{"formula": "C2/c CaGa4O7(100) on Ia-3 In2O3(100)", "xc": "ML-r2SCAN+rVV10 with HSE06 band edges", "E_v(CaGa4O7) - E_v(In2O3) [eV]": -0.1}